CsNaSi$_2$O$_5$ in Pna2$_1$, No. 33 | ML-r²SCAN (remark: without LO-TO splitting) | highest zone-center phonon frequency 1146 cm⁻¹
NbVO5 in P1 | ML-r²SCAN+rVV10 (remark: without LO-TO splitting) | highest zone-center phonon frequency 1007 cm⁻¹